Surrogate-model predictions

Calculations on P4/mmm NbIr(110) on P63/mmc Ti3AlC2(0001) with ML-predicted r2SCAN+rVV10 yield a work of separation per unit area of 4.99 J/m².
Calculations on Bi2O2Te(103) grown on BaBiO3(10-1) with ML-predicted r2SCAN+rVV10 yield a work of separation per unit area of 1.13 J/m².
Calculations on TiPtGe(110) grown on YAlO3(100) with ML-predicted r2SCAN+rVV10 yield a work of separation per unit area of 1.93 J/m².
With ML-predicted r2SCAN+rVV10, we obtain for ZrW2(110) grown on rhombohedral LaAlO3(11-20) (remark: this method failed a lab check: work of separation) a work of separation per unit area of 2.51 J/m².
With ML-predicted r2SCAN+rVV10, we obtain for VNi3(001) grown on SnF4(001) (remark: this method failed a lab check: work of separation) a work of separation per unit area of 1.96 J/m².
With ML-predicted r2SCAN+rVV10, we obtain for Pnma MoGe2(001) on I4/mmm TiGa3(112) a work of separation per unit area of 2.93 J/m².
Calculations on MoP(10-10) grown on PbBr2(001) with ML-predicted r2SCAN+rVV10 (remark: this method failed a lab check: work of separation) yield a work of separation per unit area of 0.45 J/m².
Calculations on A15 W(110) grown on TaSe3(001) with ML-predicted r2SCAN+rVV10 yield a work of separation per unit area of 2.76 J/m².
With ML-predicted r2SCAN+rVV10, we obtain for CrSb(10-10) grown on Fe3Si(110) a work of separation per unit area of 2.84 J/m².
Calculations on Ag(111) grown on Ca2Sn(001) with ML-predicted r2SCAN+rVV10 (remark: this method failed a lab check: work of separation) yield a work of separation per unit area of 1.42 J/m².
With ML-predicted r2SCAN+rVV10, we obtain for Cu3Au(111) grown on GdAlO3(110) (remark: this method failed a lab check: work of separation) a work of separation per unit area of 0.9 J/m².
Calculations on TiB(101) grown on GeSe(100) with ML-predicted r2SCAN+rVV10 (remark: this method failed a lab check: work of separation) yield a work of separation per unit area of 3.09 J/m².